| Formula | Space group | Method | Maximum local magnetic moment [μB] |
|---|---|---|---|
| CsRbCo$_{2}$Zn$_{2}$As$_{4}$ | No. 21 | ML-r2SCAN meta-GGA | 1.53 |